| crystal | space group | method | remark | result |
|---|---|---|---|---|
| Sr3Mo2CrO9 | P-3m1 | ML-r2SCAN+U | - | modulus of elasticity in shear 104 GPa |
| glassy Si0.41Ta0.3La0.22Ti0.07Ox | - | ML-r²SCAN | a learned potential made the glass | formation energy -3.13 eV/atom |
| Ga3In3Se8Si | P-4 | ML-r²SCAN | - | static relative permittivity 15.7 |
| SiGe (Ge content 40.625%)/Ge heterostructure on a (110) Si substrate | - | ML-HSE06+SOC | this method failed a lab check | CBO (second layer relative to the first layer) 0.05 eV |